Values estimated by a neural network for known or invented materials (not calculations)

ML-r²SCAN run on (1 1 0)-oriented Ta2Ni3S8 surface (space group Pbam) finished: estimated Eg,surf = 0.6 eV
ML-r2SCAN+rVV10 shifted to the HSE06 gap run on K2Hg3Te2 (space group C2/m) finished: direct absorption edge (α = 10 μm⁻¹) = 1.5 eV